Values estimated by a neural network for possibly hypothetical materials:

ML-r2SCAN+rVV10 with HSE06 band edges predicts that NdTe(100) deposited on monoclinic Al2O3(100) (remark: this method failed a lab check; 4f levels left out) has an electron Schottky barrier of 1.50 eV.
ML-HSE06 hybrid DFT gives tetragonal Cs2Li4Zn2O5 in No. 136 a predicted electronic band gap of 4.07 eV.
ML-r2SCAN meta-GGA gives a ScCu/InGaAs2(110) Schottky contact an interfacial energy of -1.10 J m⁻².
ML-r2SCAN meta-GGA predicts that crystalline WScC2 on amorphous ZrO2 with 2 O/nm² between them (remark: a learned potential made the glass; this method failed a lab check) has a WF_eff of 3.91 eV.
ML-r2SCAN meta-GGA predicts that monoclinic Cu2Al2Se3Te (210) in No. 5 has a specific surface energy of 0.46 J m⁻².
ML-r2SCAN meta-GGA predicts that a neutral Cs vacancy (V_Cs) in tetragonal Cs2Zn2O3 in No. 141 (Cs-rich) has a defect formation energy of 2.96 eV.
ML-r2SCAN+rVV10 with HSE06 band edges predicts that the SrWO4(101)/TaON(100) interface has an E_v(SrWO4) - E_v(TaON) of -0.91 eV.
ML-HSE06 hybrid DFT gives monoclinic MnSnAsO4 in No. 11 a predicted electronic band gap of 2.42 eV.